Properties predicted by machine learning for real and hypothetical materials (not calculations).

Ge13 Zr20 (P2/m) was studied in ML-r²SCAN, where its modulus of rigidity equals 80 GPa.
Within ML-r2SCAN with HSE06 band edges, Zr5Ge3 on diamond(001) (remark: this method failed a lab check) is found to have an n-SBH of 3.97 eV.